Estimates for ideal, clean interfaces

We ran surrogate r2SCAN+rVV10 on a PtIn2(110) [Fm-3m]/YIr2(110) [Fd-3m] junction and found that its work of separation is 2.95 J/m².
When a Mo(110) [Im-3m]/Ti3Ge(110) [I-4] junction is calculated with surrogate r2SCAN+rVV10, the work of separation is 4.18 J/m².